Estimates from a network trained on simulations for known or invented materials

According to ML-HSE06 with spin–orbit coupling, In0.3125Ga0.6875As/InP on GaAs(001) (remark: this method failed a lab check) has a valence band offset ΔEv (positive if lower in the second layer) of 0.42 eV.
At the ML-DFT (r2SCAN) level, the InP3/Ge(110) interface shows an interface energy of 0.67 J/m².
At the ML-DFT (r2SCAN) level, Al3 F1 O6 Sr2 (space group P-1) shows a me* of 0.45 m_e.
According to ML-r2SCAN+rVV10 with HSE06 band edges, a film of CoGa(110) on ZrS3(001) (remark: this method failed a lab check) has an Ec − EF at the interface of 0.21 eV.
At the ML-hybrid DFT (HSE06) level, Si on the Na site in Be1 Na2 Se4 Si1 (space group C2) (remark: further charges may be stable) shows an ε(+1/0) − Ev of 1.90 eV.
According to ML-r2SCAN+D3, amorphous Ge21Sb20Se51Te8 (remark: a learned potential made the glass) has a form. energy of -0.15 eV/atom.
At the ML model of a learned potential level, amorphous Si20As7Te73 shows a ρ_mass of 4.79 g/cc.
According to ML-DFT (r2SCAN), H4 S2 Sc3 Zr1 (space group I-4) has a plasma energy of 2.74 eV.
At the ML-r2SCAN and r2SCAN+rVV10 level, the potassium magnesium scandium sulfide KMg2ScS4 (space group P-3m1) shows a high-frequency relative permittivity of 4.76.
At the ML-hybrid DFT (HSE06) level, the sodium lead vanadium oxide NaPbVO4 (space group Imma) shows a predicted band gap Eg of 3.75 eV.
At the ML model of the study of a defect (r2SCAN, against HSE06's band edges) level, a Ti substitutional on Nb in Ge1 Nb2 O6 (space group C2/c) (remark: further charges may be stable) shows a defect formation energy E_f (EF at midgap, most favorable chemical potentials) of 0.11 eV.
According to ML-r2SCAN+rVV10 with HSE06 band edges, hexagonal BN(0001) on La2O2S(01-11) has a valence band offset ΔEv (positive if lower in the substrate) of -0.92 eV.
According to ML-r2SCAN with HSE06 band edges, N on O's site in Y3O4Br (space group Cmcm) (remark: further charges may be stable) has an ε(0/−1) − Ev of 2.36 eV.
According to ML-DFT (r2SCAN), dimagnesium iron hexahydride (Mg2FeH6) (space group Fm-3m) has a high-frequency relative permittivity of 4.64.
According to an ML model of the study of adsorption in HSE06 (starting from r2SCAN's structures), the (11-22) surface plane of Y-Ni-Pb compound Y5NiPb3 (space group P6_3/mcm) has a CO adsorption energy (HSE06) of -2.38 eV.
According to ML-r2SCAN with HSE06 band edges, the Zr2Rh/diamond(001) interface (remark: this method failed a lab check) has an Ec − EF at the interface of 4.07 eV.